Approximate values from a learned model for materials that may not exist (not calculations)

Calculations on Y2NpO6 in Immm with ML-DFT-r2SCAN yield a zero point energy of 62.1 meV/atom.
Calculations on ZnCdGa<sub>4</sub>S<sub>8</sub> in No. 56 with ML-DFT-r2SCAN yield a zero point energy of 40.8 meV/atom.
Calculations on AgCu2SbS4 in I-4 with ML-r2SCAN+rVV10 yield a zero point energy of 32.8 meV/atom.
Calculations on MoAs2Se6 in R3 with ML-r2SCAN+rVV10 yield a zero point energy of 28.0 meV/atom.